Machine-learning estimates, not calculations

{"formula": "ZnTe", "sg": "F-43m", "case": "W migration by the interstitial mechanism, zinc-blende, charge 0", "xc": "estimated DFT (r2SCAN)", "migration barrier [eV]": 0.83}
{"formula": "Al2O3", "sg": "C2/m", "case": "interstitial bismuth diffusion, θ-phase, charge state -1", "xc": "ML-estimated DFT (r2SCAN)", "migration barrier [eV]": 0.63}
{"formula": "Y2O3", "sg": "Ia-3", "case": "interstitial chlorine diffusion, bixbyite, charge state +1", "xc": "ML-DFT (r2SCAN)", "migration barrier [eV]": 1.64}
{"formula": "monoclinic ZrO2", "case": "tungsten–zinc complex (W(Zr)–Zn(Zr))", "xc": "ML-hybrid DFT (HSE06)", "pairing energy (Fermi level at the host's own trapped hole's level, positive means attraction) [eV]": -0.01}
{"formula": "SnO", "sg": "P4/nmm", "case": "interstitial rhenium diffusion, tetragonal, charge state +3", "xc": "surrogate hybrid DFT (HSE06)", "migration barrier [eV]": 1.39}
{"formula": "InGaZnO4", "sg": "P2/m", "case": "hafnium–zirconium complex (Hf(In)–Zr(Zn)), ordered alloy structure", "xc": "ML-predicted hybrid DFT (HSE06)", "pairing energy (neutral defects, positive means attraction) [eV]": -0.32}
{"formula": "monoclinic HfO2", "case": "tellurium–carbon complex (Te(O)–C(i))", "xc": "surrogate hybrid DFT (HSE06)", "remark": "shallow levels aren't counted", "(2-/3-) level relative to the valence band maximum [eV]": 5.29}
{"formula": "TiO2", "sg": "P42/mnm", "case": "Fe migration by the interstitial mechanism, rutile, charge +2", "xc": "estimated DFT (r2SCAN)", "migration barrier [eV]": 1.55}
{"formula": "zinc-blende AlAs", "sg": "F-43m", "case": "Ge on Al's site next to W on Al's site", "xc": "surrogate hybrid DFT (HSE06)", "remark": "shallow levels aren't counted", "(+/0) level relative to the valence band maximum [eV]": 1.59}
{"formula": "zinc-blende GaAs", "sg": "F-43m", "case": "yttrium–iron complex (Y(Ga)–Fe(i))", "xc": "estimated hybrid DFT (HSE06)", "pairing energy (Y(Ga)× + Fe(i)× ⇌ (Y(Ga)–Fe(i))×, positive means attraction) [eV]": 0.17}
{"formula": "wurtzite BeO", "sg": "P63mc", "case": "Cu on Be's site next to Ti on Be's site", "xc": "ML-hybrid DFT (HSE06)", "remark": "shallow levels aren't counted", "(2+/+) level relative to the valence band maximum [eV]": 2.36}
{"formula": "SnO2", "sg": "P42/mnm", "case": "W migration by the interstitial mechanism, rutile, charge +5", "xc": "ML-DFT (r2SCAN)", "migration barrier [eV]": 1.36}
{"formula": "cubic In2O3", "case": "rhenium–zirconium complex (Re(In)–Zr(In))", "xc": "estimated hybrid DFT (HSE06)", "remark": "shallow levels aren't counted", "(4+/3+) level's depth below the conduction band minimum [eV]": 1.02}
{"formula": "4H-SiC", "sg": "P63mc", "case": "oxygen–tellurium complex (O(C)–Te(C))", "xc": "estimated hybrid DFT (HSE06)", "remark": "shallow levels aren't counted", "(4+/2+) level's depth below the conduction band minimum [eV]": 2.36}
{"formula": "w-AlN", "case": "indium–selenium complex (In(Al)–Se(N))", "xc": "surrogate hybrid DFT (HSE06)", "remark": "shallow levels aren't counted", "(0/-) level relative to the valence band maximum [eV]": 5.5}
{"formula": "Si-I", "case": "silver–antimony complex (Ag(Si)–Sb(Si))", "xc": "ML-estimated hybrid DFT (HSE06)", "pairing energy (Ag(Si)′′ + Sb(Si)• ⇌ (Ag(Si)–Sb(Si))′, positive means attraction) [eV]": 1.09}
{"formula": "rutile GeO2", "sg": "P42/mnm", "case": "Te on O's site next to interstitial Be", "xc": "surrogate hybrid DFT (HSE06)", "remark": "shallow levels aren't counted", "(6+/4+) level relative to the valence band maximum [eV]": 0.04}
{"formula": "diamond-cubic Ge", "sg": "Fd-3m", "case": "substitutional oxygen atom paired with a substitutional vanadium atom", "xc": "estimated hybrid DFT (HSE06)", "pairing energy (O(Ge)× + vanadium(Ge)• ⇌ (O(Ge)–vanadium(Ge))•, positive means attraction) [eV]": 1.54}
{"formula": "zinc-blende ZnSe", "case": "scandium–scandium complex (Sc(Zn)–Sc(Zn))", "xc": "ML-predicted hybrid DFT (HSE06)", "pairing energy (Sc(Zn)• + Sc(Zn)• ⇌ (Sc(Zn)–Sc(Zn))••, positive means attraction) [eV]": -0.27}
{"formula": "Si3N4", "sg": "P63/m", "case": "interstitial chromium diffusion, β-phase, charge state +3", "xc": "ML-estimated DFT (r2SCAN)", "migration barrier [eV]": 0.51}
{"formula": "Ga2O3", "sg": "C2/m", "case": "Pd migration by the interstitial mechanism, β-phase, charge +2", "xc": "ML-hybrid DFT (HSE06)", "migration barrier [eV]": 0.9}
{"formula": "2H-MoS2", "sg": "P63/mmc", "case": "Ga on S's site next to Ta on Mo's site", "xc": "surrogate hybrid DFT (HSE06)", "pairing energy (Ga(S)• + Ta(Mo)′ ⇌ (Ga(S)–Ta(Mo))×, positive means attraction) [eV]": 0.52}
{"formula": "2H-WSe2", "sg": "P63/mmc", "case": "Ge on W's site next to Si on W's site", "xc": "ML-hybrid DFT (HSE06)", "pairing energy (Ge(W)× + Si(W)× ⇌ (Ge(W)–Si(W))×, positive means attraction) [eV]": 0.05}
{"formula": "HfZrO4", "sg": "Pc", "case": "beryllium–scandium complex (Be(Zr)–Sc(Hf)), ordered alloy structure", "xc": "estimated hybrid DFT (HSE06)", "pairing energy (Be(Zr)• + Sc(Hf)′ ⇌ (Be(Zr)–Sc(Hf))×, positive means attraction) [eV]": 0.97}